Values estimated by a neural network for known or invented materials (not simulated directly):

We ran ML-HSE06 on CsK2Bi in Fm-3m and found that its estimated band gap is 1.15 eV. We ran ML-HSE06 on RbNa7Pb2Cl12 in P6_3mc and found that its estimated band gap is 4.92 eV. We ran ML-HSE06 on Rb4Ba3V6FeF30 in C2/m and found that its estimated band gap is 2.40 eV. When NiRh2Al3 in P3m1 is calculated with ML-HSE06, the estimated band gap is 0.00 eV. We ran ML-HSE06 on Zn3Ta14C24 in P1 and found that its estimated band gap is 0.00 eV. We ran ML-G0W0 with spin-orbit coupling on Tl2MoSe4 in P-62m and found that its estimated band gap is 1.26 eV. We ran ML-HSE06 on Sr3CaRhO6 in R-3c and found that its estimated band gap is 1.41 eV. We ran ML-HSE06 on K3ZnBiPbO7 in R-3m and found that its estimated band gap is 2.10 eV. When LiTcO4·3H2O in P6_3mc is calculated with ML-HSE06, the estimated band gap is 5.00 eV. When Ag2BiCuGa4O12 in Immm is calculated with ML-HSE06, the estimated band gap is 1.52 eV. We ran ML-HSE06 on Ca6PbO8 in Fm-3m and found that its estimated band gap is 3.56 eV. We ran ML-HSE06 on C5H3ClAgN2O2 in Pbcm and found that its estimated band gap is 2.09 eV. When MgCr6Cd2S12 in P-3 is calculated with ML-HSE06, the estimated band gap is 1.71 eV. We ran ML-HSE06 on SnO(SeO4) in P-1 and found that its estimated band gap is 3.72 eV. We ran ML-HSE06 on Hg5(CN2)3 in Im-3m and found that its estimated band gap is 1.82 eV. When Pb2HoAl3O8 in Pn-3m is calculated with ML-HSE06 (remark: 4f levels left out), the estimated band gap is 4.20 eV. When KBiO2 in C2/c is calculated with an ML model of an optimally tuned hybrid with spin-orbit coupling, the estimated band gap is 3.39 eV. When Ga2Ge2AsSe in P-3m1 is calculated with ML-HSE06, the estimated band gap is 0.87 eV. We ran ML-HSE06 on Mg4Cd2Ge3S12 in P2_1/c and found that its estimated band gap is 3.35 eV. We ran ML-HSE06 on Ca8Zr3UCu6Ni2Te20 in C2/m and found that its estimated band gap is 0.34 eV. When AuTaO4 in I2_12_12_1 is calculated with ML-GW (G0W0@r²SCAN), the estimated band gap is 2.85 eV. We ran ML-DD-RSH-CAM with spin-orbit coupling on Al3Zn6Ag3P4S18 in I-42m and found that its estimated band gap is 3.66 eV. We ran ML-HSE06 on Bi3Ti4P3S8 in P3 and found that its estimated band gap is 0.09 eV. We ran ML-HSE06 on Ba3ZrZn3Se6S2 in Ibam and found that its estimated band gap is 1.57 eV.